Source of all values: a machine-learned model estimating the named method's output, not calculations or measurements. Some random noise has been added.

In this work, the pairwise binding energy for an extra Zr atom between lattice sites immediately neighbouring one Au atom in an interstitial position in SiGe (remark: all defects neutral) at the ML-estimated HSE06 level is about 1.2 eV.
Next is Ni(111)/matlockite-type LaOBr(001) with S at a dose of 7.0e14 cm^-2 between film and substrate (remark: not checked against measurements), where ML-estimated r2SCAN puts the interfacial work of separation (both surfaces relaxed, impurity retained by the one that binds it more strongly) at about 0.03 J/m2.
The segregation energy (dopant energy at the best interface site minus that inside the semiconductor) that ML-estimated r2SCAN assigns to As at a site normally held by Si where Ti meets SiGe(001) (remark: an idealized interface) is about -1.4 eV.
For a system consisting of Zn at an interstitial site and interstitial Co side by side in rhombohedral LaAlO3 (remark: all defects neutral), the ML-estimated HSE06 binding energy is about 0.78 eV.
If you need the pair binding energy for a defect pair in zinc-blende InP with Mo on the In sublattice next to one Ag atom in an interstitial position (remark: all defects neutral), ML-estimated HSE06 gives 0.4 eV.
System: the S_Ge substitutional defect placed at the Hf2Si-on-Ge(001) interface (remark: an idealized interface); functional: ML-estimated r2SCAN; segregation energy (best interface site versus semiconductor bulk, negative values favour pile-up): -3.60 eV.
For Rh(111) bonded to TiO2(101) (rutile structure) with F at a dose of 1.2e15 cm^-2 in between (remark: this method failed a lab check: a work of adhesion's change between two substrates), the ML-estimated r2SCAN+rVV10 relaxed work of separation (impurity left on the energetically preferred surface) is about 1.1 J/m².
In the case of the Al(111)-on-Al-ended aluminium diboride-type AlB2(0001) interface carrying H at a coverage of 1/3 ML (remark: this method has passed no lab check, and failed one on pairs that react), the relaxed separation work from ML-estimated r2SCAN+rVV10 is about 1.6 J/m².
We consider Ta at a site normally held by Ga immediately neighbouring one Be atom in place of a host Ga atom in In0.5Ga0.5As, with In and Ga in alternate (001) planes (the real alloy is mostly random), for which the ML-estimated HSE06 binding energy (cost of moving the two defects far apart, all species neutral) is 1.0 eV.
The value we adopt for the ML-estimated HSE06 defect binding energy (pair and separate parts all uncharged, positive means bound) of the Ta-on-Cd substitution and an extra vanadium atom between lattice sites on neighbouring sites in CdTe is about 2.18 eV.
With the ML-estimated HSE06 functional, the binding energy for the first-neighbour pair formed by the Cr interstitial and one Cl atom in an interstitial position in germanium (remark: all defects neutral) works out to 0.42 eV.
